Values estimated by a neural network (not first-principles results).

Ca$_3$Al$_5$ (P6$_3$/mmc) was studied in ML-r2SCAN, where its interband ε2 (1 eV) equals 38.

A Mn$_\text{As}$ center in arsenic pentoxide (C2/m) was studied in ML-r²SCAN+rVV10, against HSE06's band edges, where its defect's deepest level, from the nearer band edge equals 1.5 eV.

Within ML-r2SCAN, Zn$_{14}$In$_3$Ga$_7$Ag$_9$ (P$\bar{3}$m1) is found to have an absorption of a small sphere in water (700 to 1350 nm) of 1.7 μm²/μm³.

Ba5In5Au (P-6m2) was studied in ML-r2SCAN, where its unscreened plasma energy of free electrons equals 1.8 eV.

Within ML-r2SCAN, Y$_2$ScHfP$_4$ (P2/m) is found to have a resistivity times mean free path along best axis of 22 ×10⁻¹⁶ Ω m².

KCa$_3$GaAl$_2$Ge$_3$O$_{14}$ (P1) was studied in ML-r2SCAN, where its universal anisotropy index equals 0.8.

KMn$_2$NiRhF$_{10}$ (Imma) was studied in ML-r²SCAN+rVV10, where its vibrational free energy (1000 K) equals -301 meV/atom.

V$_{12}$NiAl$_3$ (P$\bar{6}$m2) was studied in ML-r2SCAN, where its spin polarisation of current equals -8 %.